Estimates from a network trained on simulations for known or invented materials.

With ML-r2SCAN+rVV10, we obtain for the SrIn2AsP(11-20) surface (P63mc, No. 186) an E_vac − E_VBM of 4.0 eV.
With ML-DFT-r2SCAN, we obtain for the BaZrCl6(100) surface (Fm-3m, No. 225) an E_vac − E_VBM of 8.0 eV.
With ML-DFT-r2SCAN, we obtain for the ordered FeTe0.25Se0.75(001) surface (Amm2, No. 38) an E_vac − E_VBM of 5.0 eV.
With ML-DFT-r2SCAN, we obtain for the LaCdO2F(121) surface (Pnma, No. 62) an E_vac − E_VBM of 5.4 eV.
With ML-DFT-r2SCAN, we obtain for the GeSi2N4(110) surface (P1, No. 1) an E_vac − E_VBM of 6.0 eV.
Calculations on the Lu3RhO6(111) surface (Ia-3, No. 206) with ML-DFT-r2SCAN yield an E_vac − E_VBM of 4.6 eV.
Calculations on the (102) surface of CsVO2(CrO4) (P21/c, No. 14) with ML-DFT-r2SCAN yield an E_vac − E_VBM of 7.1 eV.
Calculations on the (0001) surface of Zn2N7Br (P-31m) with ML-DFT-r2SCAN yield an E_vac − E_VBM of 7.0 eV.
Calculations on the Rb2NiIO6(100) surface (C2/m, No. 12) with ML-DFT-r2SCAN yield an E_vac − E_VBM of 4.1 eV.
With ML-DFT-r2SCAN, we obtain for the Tl2SrBr4(010) surface (C2/m, No. 12) an E_vac − E_VBM of 6.3 eV.
With ML-r2SCAN+rVV10, we obtain for the (0001) surface of silver titanate (Ag2TiO3) (P63/mcm, No. 193) an E_vac − E_VBM of 4.8 eV.
Calculations on the NaAlGe2C3(101) surface (P42/mmc, No. 131) with ML-DFT-r2SCAN yield an E_vac − E_VBM of 3.5 eV.
Calculations on the (210) surface of IrAsSe (Pmn21) with ML-r2SCAN+rVV10 yield an E_vac − E_VBM of 5.3 eV.
Calculations on the CsInS2(010) surface (C2/c, No. 15) with ML-DFT-r2SCAN yield an E_vac − E_VBM of 5.0 eV.
With ML-DFT-r2SCAN, we obtain for the CoVO4(11-1) surface (P2/c, No. 13) an E_vac − E_VBM of 7.1 eV.
With ML-DFT-r2SCAN, we obtain for the (01-11) surface of NdThIn2GeN3 (P321) (remark: 4f levels left out) an E_vac − E_VBM of 3.6 eV.
With ML-DFT-r2SCAN, we obtain for the Ag4InVO6(001) surface (P-1, No. 2) an E_vac − E_VBM of 5.5 eV.
With ML-DFT-r2SCAN, we obtain for the (0001) surface of RbFr2SmV2O8 (P-3m1) (remark: 4f levels left out) an E_vac − E_VBM of 5.8 eV.
With ML-DFT-r2SCAN, we obtain for the Cu2MnGeO4(101) surface (C222, No. 21) an E_vac − E_VBM of 4.9 eV.
Calculations on the LaBe6Hg2SBr17(013) surface (Imm2, No. 44) with ML-DFT-r2SCAN yield an E_vac − E_VBM of 6.9 eV.
With ML-r2SCAN+rVV10, we obtain for the Ca2SnON2(0001) surface (P-3m1, No. 164) an E_vac − E_VBM of 4.1 eV.
With ML-DFT-r2SCAN, we obtain for the (10-2) surface of ZnBeAlPN4 (P21/c) an E_vac − E_VBM of 5.3 eV.
Calculations on the (11-20) surface of Sn3WO6 (R3) with ML-DFT-r2SCAN yield an E_vac − E_VBM of 5.5 eV.
Calculations on the ordered Hg0.25Zn0.75O(01-12) surface (P-3m1, No. 164) with ML-DFT-r2SCAN yield an E_vac − E_VBM of 5.6 eV.